Estimated by a model fitted to DFT

Crystal; Method; Remark; Result
SmRh(110)/BiOF(001) interface; estimated r2SCAN+rVV10; this method failed a lab check: work of separation; separation work 1.4 J m-2
Al(111)/ZrO2(001) (tetragonal zirconia structure); estimated r2SCAN+rVV10; this method failed a lab check: a work of adhesion's change between two substrates; ideal work of separation (W_sep) 1.27 J m-2